| Crystal | Symmetry | Case | Functional | Remark | Result |
|---|---|---|---|---|---|
| I4/mcm Ba$_{3}$SiO$_{5}$(110) covered by Fm$\bar{3}$m Li$_{2}$Se(111) | - | - | ML-r2SCAN+rVV10 with HSE06 band edges | - | valence-band offset (film minus the substrate) 0.5 eV |
| melt-quenched amorphous P$_{10}$Sb$_{23}$Se$_{8}$Te$_{59}$ | - | - | ML-r2SCAN+rVV10 | a learned potential made the glass | ΔE$_{f}$ 0.0 eV per atom |
| La$_{2}$Ce$_{4}$O$_{11}$ | P2$_{1}$/c, No. 14 | neutral O vacancy ($\mathrm{V_{O}}$), O-rich chemical potentials | ML-r2SCAN+U | - | formation enthalpy 3.6 eV |
| ScZr$_{2}$Pd$_{9}$ | Cm, No. 8 | - | ML-r²SCAN | - | ω$_{p}$ 3.6 eV |
| Al$_{3}$Sc(111)/Zr-ended CaZrO$_{3}$(010) interface | - | - | ML-r2SCAN+rVV10 | this method failed a lab check | work of interfacial separation per unit area 1.3 J m-2 |
| ZnGeSe$_{3}$ | R$\bar{3}$c, No. 167 | - | ML-rev-vdW-DF2 | - | estimated band gap E$_{g}$ 0.0 eV |
| K$_{2}$Si$_{2}$H$_{7}$ | R3, No. 146 | - | ML-r²SCAN | - | bulk modulus B 12 GPa |
| Ge$_{2}$As$_{2}$S$_{7}$ | Pc, No. 7 | temperature: 300 | ML-r2SCAN+rVV10 | - | average LTC at room temperature excluding isotope scattering, from r2SCAN Boltzmann transport calculations 1.1 W/m·K |
| IrPtO2 | Cmme | (110) surface | ML-r²SCAN | - | γ$_{surf}$ 1.2 J m-2 |
| Mg3S4 | P-3m1 | S on Mg's site, in the growth that favours it most | ML-r2SCAN with HSE06 band edges | further charges may be stable | defect formation energy with E$_{F}$ halfway between the VBM and CBM 1.4 eV |
| SiO$_{2}$/HfO$_{2}$ (amorphous, oxide dipole layer with Ac/Ti = 75/25) | - | - | ML-r²SCAN | a learned potential made the glass; this method failed a lab check; the HfO2 is largely crystalline | ΔV$_{T}$ -0.49 V |
| amorphous Hf0.8Sr0.2O1.31N0.33 on Ge | - | - | ML-r2SCAN with hybrid band edges | a learned potential made the glass; this method failed a lab check | conduction band offset (CBO, the insulator minus the semiconductor) 2.3 eV |